SbSiTe3 (space group R-3), F on Te's site; ML-r2SCAN+rVV10 with HSE06 band edges (remark: further charges may be stable); transition level above valence band (+1/0) 0.5 eV
KBi3O2(PO4)2 (space group P1), interstitial H; ML-r2SCAN with HSE06 band edges (remark: further charges may be stable); transition level above valence band (+1/0) 3.5 eV
tetragonal ZnGa2SiAs4 (space group I-42m), Mg_Zn defect; ML-r2SCAN with HSE06 band edges (remark: further charges may be stable); transition level above valence band (+1/0) 0.0 eV
cubic In7GaP8 (space group F-43m), Vac_P defect; ML-r2SCAN with HSE06 band edges (remark: further charges may be stable); transition level above valence band (+1/0) 1.1 eV
tetragonal In2Al3As5 (space group I-4m2), Vac_As defect; ML-r2SCAN with HSE06 band edges (remark: further charges may be stable); transition level above valence band (+1/0) 0.9 eV
monoclinic neodymium(III) carbodiimide (space group C2/m), substitutional vanadium on the carbon site; ML-r2SCAN with HSE06 band edges (remark: further charges may be stable; 4f levels left out); transition level above valence band (+1/0) 1.8 eV
rhombohedral Lu3ScO6 (space group R-3), Zr_Lu defect; ML-DD-RSH-CAM (remark: further charges may be stable); transition level above valence band (+1/0) 6.5 eV
Ag2MgSnS4 (space group I-4), Al on Mg's site; ML-HSE (remark: further charges may be stable); transition level above valence band (+1/0) 1.9 eV
Sm2SiO5 (space group P-1), O vacancy; ML-HSE (remark: further charges may be stable; 4f levels left out); transition level above valence band (+1/0) 4.2 eV
monoclinic C10H10N2S6Zn (space group C2/c), Sb_N defect; ML-r2SCAN+rVV10 with HSE06 band edges (remark: further charges may be stable); transition level above valence band (+1/0) 0.6 eV
orthorhombic KCu2NbSe4 (space group Ama2), W_Nb defect; ML-r2SCAN+rVV10 with HSE06 band edges (remark: further charges may be stable); transition level above valence band (+1/0) 1.4 eV
Zn5Ge3Pd2F26 (space group R-3), Ge on Zn's site; ML-r2SCAN with HSE06 band edges (remark: further charges may be stable); transition level above valence band (+1/0) 2.8 eV